Surrogate-model predictions

When CsAgO(101) covered by protactinium(101) is calculated with surrogate r2SCAN+rVV10 (remark: this method failed a lab check: work of separation), the work of separation is 2.84 J/m².
We ran surrogate r2SCAN+rVV10 on P6/mmm BaAg5(10-10) on R-3m RbTmS2(10-14) (remark: this method failed a lab check: work of separation) and found that its work of separation is 1.01 J/m².
When aluminum nitride (11-20) covered by MgAu(100) is calculated with surrogate r2SCAN+rVV10 (remark: this method failed a lab check: work of separation), the work of separation is 1.71 J/m².
We ran surrogate r2SCAN+rVV10 on magnesium germanium phosphide (100) covered by gold(100) (remark: this method failed a lab check: work of separation) and found that its work of separation is 1.75 J/m².
When Mn5Ge3(10-10) covered by Nb5Se4(110) is calculated with surrogate r2SCAN+rVV10, the work of separation is 1.49 J/m².
When rhombohedral lanthanum aluminate (10-14) covered by bismuth ferrite (11-20) is calculated with surrogate r2SCAN+rVV10, the work of separation is 3.27 J/m².
When AgScSe2(10-12) covered by lead iodide (0001) is calculated with surrogate r2SCAN+rVV10, the work of separation is 0.25 J/m².
When Pm-3m Pd3Sn(110) on I4/m Ti5Se4(100) is calculated with surrogate r2SCAN+rVV10, the work of separation is 1.59 J/m².
When Sr(111) on MoSi2(001) (molybdenum disilicide structure) is calculated with surrogate r2SCAN+rVV10 (remark: this method has passed no lab check, and failed one on pairs that react), the work of separation is 2.23 J/m².
We ran surrogate r2SCAN+rVV10 on ZrCoBi(100) covered by tungsten carbide (10-10) (remark: this method failed a lab check: work of separation) and found that its work of separation is 3.53 J/m².
We ran surrogate r2SCAN+rVV10 on Fd-3m LiGa(111) on Pm-3m PdCu3(111) and found that its work of separation is 2 J/m².
When a film of strontium(111) on Ti-ended Mn5Si3-type pentatitanium trisilicide (10−11) is calculated with surrogate r2SCAN+rVV10 (remark: this method has passed no lab check, and failed one on pairs that react), the work of separation is 1.75 J/m².
We ran surrogate r2SCAN+rVV10 on zinc(0001) covered by yttrium sesquicarbide (110) and found that its work of separation is 1.81 J/m².
We ran surrogate r2SCAN+rVV10 on Nb3B4(101) covered by lithium(110) and found that its work of separation is 2.61 J/m².
When lanthanum lutetium oxide (100) covered by barium oxide (100) is calculated with surrogate r2SCAN+rVV10, the work of separation is 0.84 J/m².
When I4/mcm Ta2Si(112) on Cmmm BiTi8O7(010) is calculated with surrogate r2SCAN+rVV10, the work of separation is 2.79 J/m².
We ran surrogate r2SCAN+rVV10 on magnesium germanium nitride (010) covered by Cu3Au(110) (remark: this method failed a lab check: work of separation) and found that its work of separation is 1.79 J/m².
When Fm-3m NiSi2(111) on P63/mcm Sc5Si3(0001) is calculated with surrogate r2SCAN+rVV10, the work of separation is 2.67 J/m².
When niobium(100) covered by palladium silicide (0001) is calculated with surrogate r2SCAN+rVV10, the work of separation is 4.28 J/m².
When platinum digermanide (101) covered by YPt3(100) is calculated with surrogate r2SCAN+rVV10, the work of separation is 3.25 J/m².
We ran surrogate r2SCAN+rVV10 on bismuth oxysulfide (110) covered by chromium aluminum carbide (0001) (remark: this method failed a lab check: work of separation) and found that its work of separation is 2.19 J/m².
When TiPtGe(110) covered by lithium zinc phosphide (110) is calculated with surrogate r2SCAN+rVV10, the work of separation is 2.51 J/m².
We ran surrogate r2SCAN+rVV10 on YCuS2(100) covered by YMg(100) (remark: this method failed a lab check: work of separation) and found that its work of separation is 1.39 J/m².
When germanium(111) covered by LaMg2(111) is calculated with surrogate r2SCAN+rVV10 (remark: this method failed a lab check: work of separation), the work of separation is 2.41 J/m².
We ran surrogate r2SCAN+rVV10 on V(110) on Y2Si2O7(110) (thortveitite structure) (remark: this method failed a lab check: a work of adhesion's change between two substrates) and found that its work of separation is 1.64 J/m².
When I41/amd In2S3(001) on Pna21 MgGeN2(010) is calculated with surrogate r2SCAN+rVV10, the work of separation is 1.34 J/m².
When lanthanum disilicate (001) covered by LaCu2(10-11) is calculated with surrogate r2SCAN+rVV10 (remark: this method failed a lab check: work of separation), the work of separation is 1.12 J/m².
We ran surrogate r2SCAN+rVV10 on Fd-3m Bi2Ru2O7(111) on P63mc ZnS(10-10) [4H polytype] (remark: this method failed a lab check: work of separation) and found that its work of separation is 1.06 J/m².
We ran surrogate r2SCAN+rVV10 on Cmc21 Bi2GeO5(100) on Pnma BaCO3(101) and found that its work of separation is 0.84 J/m².
We ran surrogate r2SCAN+rVV10 on Ni3Sn4(100) covered by Nb3B2(100) and found that its work of separation is 3.97 J/m².
When lead iodide (0001) covered by copper germanide (100) is calculated with surrogate r2SCAN+rVV10 (remark: this method failed a lab check: work of separation), the work of separation is 0.32 J/m².
We ran surrogate r2SCAN+rVV10 on a film of gold(111) on anti-anatase-type dimolybdenum nitride (100) (remark: this method has passed no lab check, and failed one on pairs that react) and found that its work of separation is 2.65 J/m².